* AuZn3Al4Zr4 (space group P-6m2, hexagonal): ML-r2SCAN+rVV10 predicted E_gap 0.00 eV
* amorphous Si0.83Al0.17O0.555N0.906: ML-r2SCAN+rVV10 (remark: a learned potential made the glass) volumetric mass density 2.89 g cm⁻³
* Mo3Ga on Ge(111): ML-r2SCAN with HSE06 band edges (remark: this method failed a lab check) electron injection barrier 0.58 eV
* AgRhRuO4 (space group Pnma), (100) surface: ML-DFT (r2SCAN) fluorine adsorption energy calculated with the r²SCAN functional -0.07 eV
* Pt3RhGe4 (space group P21/m, monoclinic): ML-DFT (r2SCAN) electron-phonon resistivity at 300 K 31.7 μΩ cm
* (1 0 -2)-oriented NaRbSb2Se2S2 surface (space group P1, triclinic): ML-r2SCAN+rVV10 surface energy γ 0.27 J m-2
* Cu2YGdO2S2 (space group P4mm, tetragonal): ML-DFT (r2SCAN) formation energy -2.24 eV per atom
* Be3In3N5 (space group P63/mmc, hexagonal): ML-hybrid DFT (HSE06) predicted E_gap 1.53 eV